# ML estimates for real and hypothetical materials (not first-principles results)

K(110) on SnO2(110) (rutile structure) was studied in ML-r²SCAN+rVV10 with HSE06 band edges, where its n-type Schottky barrier equals -0.73 eV.

Within ML-r²SCAN+rVV10 with HSE06 band edges, SiC(110) (zinc blende structure) with a Ru(0001) overlayer is found to have an n-type Schottky barrier of 0.75 eV.

Within ML-r²SCAN, a Ru/CdS(0001) Schottky contact is found to have a γ_int of 1.20 J/m^2.

Within ML-r²SCAN+D3, melt-quenched amorphous Se-Ge-Sb (17 at.% Ge and 13 at.% Sb, balance Se) (remark: a learned potential made the glass) is found to have a ΔE_form of -0.15 eV per atom.

Y6Cu2Ru9 (I2_13) was studied in ML-r²SCAN, where its B_0 equals 141 GPa.

Within ML-r²SCAN, the (101) surface of Sr3ScInSb4 (P212121) (from the bulk band edges) is found to have a VBM depth below vacuum of 3.75 eV.

Within ML-r²SCAN, praseodymium(III) nitride (Fm-3m) is found to have a ρ(300 K) of 70 μΩ cm.

Within ML-r²SCAN+rVV10, K2Al2Se3S (C2) is found to have an enthalpy of formation of -1.34 eV per atom.

melt-quenched amorphous tantalum boron zinc oxide (Ta0.49B0.39Zn0.12O1.93) was studied in ML-r²SCAN+rVV10 (remark: a learned potential made the glass), where its mass density equals 5.72 g/cc.

RbMg2YSe2S2 (P-3m1) was studied in ML-HSE06, where its estimated E_g equals 3.09 eV.

Within ML-r²SCAN, Sr3ZnGeN4 (Pnna) is found to have a low-frequency dielectric constant of 16.6.

a tetragonal Nb5Te4(110)/cubic CdF2(110) Schottky contact was studied in ML-r²SCAN+rVV10 with HSE06 band edges (remark: this method failed a lab check), where its n-type Schottky barrier equals 0.21 eV.

Within ML-r²SCAN, a dilute Ge dopant in columbium (Im-3m) is found to have an impurity solution energy relative to its pure element of -1.02 eV.

a MnCoSi/c-BN(001) Schottky contact was studied in ML-r²SCAN with HSE06 band edges (remark: this method failed a lab check), where its n-type Schottky barrier equals 3.22 eV.

A rubidium-on-cesium antisite defect in ordered Cs0.5Rb1.5Te (P-4m2) was studied in ML-HSE06 (remark: further charges may be stable), where its trap level E_t − E_v (0/−) equals 2.85 eV.

Within ML-r²SCAN, the (100) surface plane of Zn4ThSi3O12 (P4/mnc) is found to have a surface energy γ of 1.02 J/m^2.

Within ML-r²SCAN, the Co(In) alloy at 700 K is found to have a ΔG_seg at grain boundaries of -0.68 eV.

Within ML-r²SCAN+rVV10, amorphous Sb29Ge28S43 (remark: a learned potential made the glass) is found to have a mass density of 4.30 g/cc.

Within ML-r²SCAN, a-SiO2/a-HfO2 (oxide layer: 75% Al + 25% P) (remark: a learned potential made the glass; this method failed a lab check; the HfO2 is largely crystalline) is found to have a V_th shift of 0.055 V.

Within ML-HSE06 with spin–orbit coupling, a Si0.4375Ge0.53125Sn0.03125/Ge0.5Si0.5 heterostructure (substrate: Ge(110)) (remark: this method failed a lab check) is found to have a ΔE_c (Si0.5Ge0.5 relative to Si0.4375Ge0.53125Sn0.03125) of -0.06 eV.

RbCaI3 (Pnma) was studied in ML-r²SCAN and HSE06, where its optical permittivity ε_opt equals 3.22.

ZrO2 with a Rh3Mo metal gate was studied in ML-r²SCAN (remark: a learned potential made the glass), where its work of separation W_sep without relaxation equals 2.00 J/m^2.

Within ML-r²SCAN, the (001) surface plane of silver gallate (P-4m2) (from the bulk band edges) is found to have a VBM depth below vacuum of 4.67 eV.

Sr16HfCu3Au12 (P4/mbm) was studied in ML-r²SCAN, where its B_0 equals 39.4 GPa.